Task: estimate the ML-r2SCAN+rVV10 result for SbSe in bilayer form (remark: this method failed a lab check).
Answer: work of adhesion 0.355 J/m²

Task: estimate the ML-r2SCAN+rVV10 result for BiYTe3 in bilayer form (remark: this method failed a lab check).
Answer: work of adhesion 0.273 J/m²